Estimated by a model fitted to DFT

crystal & symmetry & system & functional & E$_{b}$ for (Na$_\text{Hf}$–Y$_\text{Hf}$)$^{-1}$ from Na$_\text{Hf}^{0}$ + Y$_\text{Hf}^{-1}$ (positive if bound) [eV] \\
\hline
HfO2 & Pca21 & Na on Hf's site next to Y on Hf's site & ML-HSE06 & 0.39 \\